# A fitted model's guesses for materials that may not exist (not calculations)

- amorphous La66Pb28Hf6 oxide: ML-r2SCAN+rVV10 (remark: a learned potential made the glass) Young's modulus E 60 GPa
- monoclinic Y4CAs [C2/c, #15], (110)-oriented surface: ML-r²SCAN specific surface energy 0.99 J/m²
- BaMgZn2F8 [P-1]: ML-HSE electronic part of the relative permittivity (εel) 2.13
- triclinic H19C28N5O8 [P-1, #2]: ML-r²SCAN ion-clamped dielectric constant (r²SCAN) 3.28
- amorphous La50Mo50 oxynitride with 39% N: ML-r2SCAN+rVV10 (remark: a learned potential made the glass) mass density (ρ) 6.05 g/cm³
- Ir(111)/TeO2(101) (paratellurite type) stack: ML-r2SCAN+rVV10 (remark: this method failed a lab check) separation work 1.07 J/m²
- rhombohedral CsPd2S3 [R-3m, #166]: ML-GW (G₀W₀@r2SCAN) predicted band-gap energy 1.76 eV
- rhombohedral Ca7Sn(BO3)6 [R-3, #148], T = 300 K: ML-r²SCAN isotopically pure κph 1.69 W m⁻¹ K⁻¹
- In(101) on GeO2(0001) (quartz structure): ML-r2SCAN+rVV10 with HSE06 band edges n-type SBH 0.19 eV
- orthorhombic AgVO3·H2O [Pnma, #62], F(O), optimal growth conditions for forming the defect: ML-r2SCAN+rVV10 with HSE06 band edges (remark: further charges may be stable) energy of defect formation with the Fermi level at the gap centre 0.45 eV
- Hf2Pd/Si(111): ML-r2SCAN with HSE06 band edges (remark: this method failed a lab check) n-type SBH 0.33 eV
- tetragonal Au5RhSi [P4/mmm, #123]: ML-r²SCAN compression modulus 160 GPa